Surrogate-model predictions

- monoclinic HfO2, Cr interstitial adjacent to one N atom in place of a host O atom: estimated HSE06 binding energy (positive if they attract) (N_O(-1) + Cr_i(+1) → N_O–Cr_i(0)) 0.63 eV
- beta-Ga2O3 (space group C2/m), nearest-neighbour pair of Ta on the Ga sublattice and substitutional Mo on the Ga site: ML-estimated HSE06 binding energy, neutral complex from neutral partners 0.21 eV
- ZrO2 (space group P42/nmc), interstitial Cr atoms, q = +3, tetragonal: estimated r2SCAN long-range migration barrier 2.55 eV
- 4H-SiC, complex of one Be atom in an interstitial position and the P-on-C substitution at nearest-neighbour separation: ML-predicted HSE06 fixed-charge binding energy for P_C(+1) + Be_i(0) → P_C–Be_i(+1) 0.34 eV
- tetragonal SrTiO3, complex of Ga in place of one Sr atom and a H atom at an interstitial site: ML-predicted HSE06 energy released by the reaction Ga_Sr(+1) + H_i(+1) → Ga_Sr–H_i(+2) 0.36 eV
- wurtzite AlN, N at an Al site paired with Zn on the Al site: ML-HSE06 binding energy of the -1 complex 0.35 eV
- bixbyite In2O3, interstitial C atom directly beside the P-on-In substitution: ML-estimated HSE06 pair binding energy for a Fermi level at the host's own trapped hole's level -2.37 eV
- low quartz (SiO2), nearest-neighbour configuration of substitutional Li on the Si site and P on the O sublattice: surrogate HSE06 binding energy (positive if they attract) (between neutral defects) 7.18 eV
- alpha-SnO, Cu at a Sn site beside a C_O substitution: estimated HSE06 (remark: shallow levels aren't counted) transition level above valence band (+2/-1) 0.6 eV
- alpha-Al2O3 (space group R-3c), nearest-neighbor pair of substitutional P on the O sublattice and Be in place of one Al atom: ML-predicted HSE06 binding energy (attraction positive) for Be_Al(-1) + P_O(0) → Be_Al–P_O(-1) 0.59 eV
- diamond cubic Si, Ag_Si-C_Si complex: estimated HSE06 (remark: shallow levels aren't counted) 0/-1 level below the conduction band minimum 0.49 eV
- c-BN, B vacancy beside Ti at a B site: estimated HSE06 binding energy associated with Ti_B(+1) + v_B(-1) → Ti_B–v_B(0) 2.47 eV
- HfZrO4 (space group Pc), substitutional phosphorus on the oxygen sublattice paired with a zinc atom occupying a zirconium site, an ordered alloy: surrogate HSE06 neutral-state association energy 4.98 eV
- wurtzite GaN, complex of a single Y atom replacing Ga and K at a site normally held by Ga at nearest-neighbour separation: ML-predicted HSE06 charge-conserving binding energy for K_Ga(+2) + Y_Ga(0) → K_Ga–Y_Ga(+2) 0.11 eV
- zinc-blende CdTe, +1 state of P_i: ML-r2SCAN migration barrier 0.62 eV
- ZnS, vacancy-mediated F_S (V_S partner) in charge state +1, zinc-blende: surrogate HSE06 migration barrier 2.68 eV